Estimates, from a fitted model

For each compound: ML-estimated band gap [eV]; ML-estimated Debye temperature Θ_D [K]
La2ScTa0.85Cr0.15O7 = 3.35 440
AuCSeN = 2.99 120
KPrSe₄Sn = 1.93 170
SbSeCl = 1.96 170
Ge₂Te₃ = 1.02 150
CsHf₀.₂₂Mo₁.₇₈O₆ = 3.17 240
CaN₂As₂O₉ = 3.64 340
TbH2Cl = 2.86 300
Ru₂CuK₄O₇ = 0.95 300
GaFeO₂.₈B₀.₂ = 2.65 480
K₂Li₃S₇Sb₃ = 2.11 220
In₅Zn₅RbK₂Te₁₄ = 1.67 150
Sc₀.₂₅Sr₀.₇₅CuAs (P6₃/mmc, no. 194) = 0.95 300
Al₀.₈₅Ga₀.₁₅As₀.₆Sb₀.₄ = 1.59 330
Eu0.94Tm0.06Mg2Bi2 = 0.25 200
Rb₀.₅K₀.₅I = 5.71 110
AgGa₀.₁₂In₀.₈₈Se₂ (I4̄2d, no. 122) = 1.34 170
Rb₀.₆K₀.₄Er₂AsS₇ = 2.43 240
Rb₂P₂H₂O₇ (Pbcm, no. 57) = 7.09 290
Eu₄Si₃S₉Br₂ = 2.43 240
In₀.₉₅Ga₀.₀₅Te₂BrO₄ = 3.31 220
Ag₂Mn₃Ge₅Se₁₄ = 1.80 190
SnCdAg₂S₄ = 1.82 200
Ag₂MnS₂ = 1.49 200
KSi₂As₃ = 1.34 240
CsHoSe2 = 3.05 200
CsGeAsS₅ = 2.55 190
Na3Si6Te2C8N17 = 4.33 320
Dy₃Ga₀.₃In₀.₇S₆ = 2.49 280
HoAs₂IO₄ = 2.54 280
Na3HgMo2ClO8 = 3.58 260
Cr2S5Sn = 1.01 330